| Crystal | Symmetry | Case | Method | Remark | Result |
|---|---|---|---|---|---|
| K6Sn3As5 | Pmmn | - | ML-r²SCAN+rVV10 | without LO-TO splitting | top zone-centre optical mode 244 1/cm |
| CoIn2O4 | Cmcm | neutral V_{Co}, under cobalt-rich conditions | ML-r²SCAN+U | - | E_form 3.5 eV |
| Cu | Fm-3m | dilute W solute | ML-DFT (r2SCAN) | - | E_sol relative to the pure solute element 2.6 eV |
| GaZr gate on a-ZrO2, with 4.5 O/nm² at the interface | - | - | ML-DFT (r2SCAN) | a learned potential made the glass | rigid work of separation 3.7 J/m^2 |
| pyrochlore Pb2Ru2O7 | - | (211) surface plane | ML-DFT (r2SCAN) | - | surface energy σ 1.0 J/m^2 |
| Cu2TeCl4 | I4/m | - | ML-hybrid DFT (HSE06) | - | estimated band gap 2.3 eV |
| BiPd2Au3O8 | I4cm | - | ML-DFT (r2SCAN) | - | estimated band gap 0.0 eV |
| Cu2ZnP8 | P21/c | - | ML-r²SCAN+rVV10 | - | CBM effective mass 0.5 m_0 |
| KGaTi2O6 | Cmcm | - | ML-hybrid DFT (HSE06) | - | high-frequency dielectric constant ε∞ 3.4 |
| V2TeBr2 | P-3m1 | - | ML-HSEsol | - | enthalpy of formation -1.0 eV per atom |
| RbSiTe2 | I-42m | Si on Te's site | ML-r²SCAN with HSE06 band edges | further charges may be stable | (-1/0) level relative to the valence band maximum 1.4 eV |
| Rb8Rh3O8 | C2/m | - | ML-hybrid DFT (HSE06) | - | estimated band gap 1.4 eV |
| CaMg3GeN4 | I41/a | (110) surface, from the bulk band edges | ML-hybrid DFT (HSE06) | - | IP 4.3 eV |
| bilayer of Sb2S2Se | - | - | ML-r²SCAN+rVV10 | this method failed a lab check | ideal work of separation 0.30 J/m^2 |
| SrBi2Ta2O9 | Cmc2_1 | vanadium atom occupying a Ta lattice site | ML-hybrid DFT (HSE06) | further charges may be stable | (-1/0) level relative to the valence band maximum 2.1 eV |
| FrSO2F | Pnma | - | ML-hybrid DFT (HSE06) | - | enthalpy of formation -1.8 eV per atom |
| ZrAl3 contact on c-BN(110) | - | - | ML-r²SCAN with HSE06 band edges | this method failed a lab check | n-SBH 2.7 eV |
| MgWO4 | P2/c | - | ML-r²SCAN+U | - | static dielectric constant κ 13 |
| cubic InP(111)B deposited on hexagonal C(0001) | - | - | ML-r²SCAN+rVV10 | this method failed a lab check | work of separation W_sep 0.3 J/m^2 |
| K2Be6Fe18Si3As9 | P-31m | - | ML-DFT (r2SCAN) | - | shear modulus 33 GPa |
| TiRh2Cu | Pmmn | (021) surface plane | ML-DFT (r2SCAN) | - | surface energy σ 2.3 J/m^2 |
| In in the Co matrix (T = 500 K) | - | - | ML-DFT (r2SCAN) | - | ΔG_seg at grain boundaries -0.7 eV |
| Be5Sn2WN8 | I4/m | - | ML-DFT-PBEsol | - | shear modulus 99 GPa |
| Hf2OsFe | Fm-3m | (331) surface plane | ML-DFT (r2SCAN) | - | work function 4.0 eV |